According to ML-r2SCAN meta-GGA, monoclinic Pt2Ir (C2/m) has a predicted band gap Eg of 0.00 eV.
According to ML-r2SCAN+U, cubic GdCu6O8I (Fm-3m) has a predicted band gap Eg of 0.00 eV.
At the ML-r2SCAN meta-GGA level, tetragonal Ca2SnNi4As3 (P-4m2) shows a predicted band gap Eg of 0.00 eV.
According to ML-r2SCAN+U, monoclinic Er2WO6 (C2/c) (remark: 4f levels left out) has a predicted band gap Eg of 3.19 eV.
According to ML-r2SCAN meta-GGA, triclinic CrTi23O48 (P1) has a predicted band gap Eg of 0.92 eV.
According to ML-r2SCAN+rVV10, triclinic C12H14Cl4O3 (P-1) has a predicted band gap Eg of 3.79 eV.
At the ML-r2SCAN meta-GGA level, monoclinic Y19ReRh17Au3 (P2/c) shows a predicted band gap Eg of 0.00 eV.
According to ML-r2SCAN meta-GGA, monoclinic Ca9Mn9CuPt3Au (C2/m) has a predicted band gap Eg of 0.00 eV.